Surrogate-model predictions for real and hypothetical materials (not simulated directly).

melt-quenched amorphous Mo73Al27 was studied in ML-r2SCAN (remark: a learned potential made the glass), where its density equals 8.18 g cm⁻³.
Within ML-r²SCAN+rVV10 with HSE06 band edges, a Se antisite on the Ge site (Se_Ge) in Ga2GeSe in I-42d (in the growth that favours it most) (remark: further charges may be stable) is found to have a defect formation energy at mid-gap of 0.88 eV.
Within ML-r²SCAN+U, La3MnZn2BiO10 in P-1 is found to have a bulk modulus of 146 GPa.
Within ML-r²SCAN+rVV10, bilayer Na2Hf(OH)6 (remark: this method failed a lab check) is found to have a W_sep of 0.456 J m-2.
Ca3VO6 in P21/c was studied in ML-r²SCAN and PBEsol+U, where its εs equals 33.3.
Within ML-HSE06, CsPO2N2H4 in P43212 is found to have a predicted VBM–CBM gap of 6.34 eV.
Within ML-r²SCAN+rVV10, glassy 81ZnO–13WO3–6GeO2 (mol%) (remark: a learned potential made the glass) is found to have a modulus of elasticity of 79 GPa.
Cu2ZnGeO4 in P2/m was studied in ML-PBEsol+U (remark: without LO-TO splitting), where its maximum zone-center phonon frequency (no LO-TO splitting) equals 732 cm-1.
Within ML-HSE06, TlCrSnS4 in Pm is found to have a high-frequency dielectric constant ε∞ of 7.56.
melt-quenched amorphous Co65Al19Si16 was studied in ML-r2SCAN (remark: a learned potential made the glass), where its density equals 6.95 g cm⁻³.
Within ML-r²SCAN with HSE06 band edges, the Na self-interstitial (Na_i) in NaAlSe2 in I-42d (remark: further charges may be stable) is found to have a (+/0) level relative to the valence band maximum of 3.51 eV.
Within ML-HSE06, RbVOCl4 in P21/c is found to have a predicted VBM–CBM gap of 2.95 eV.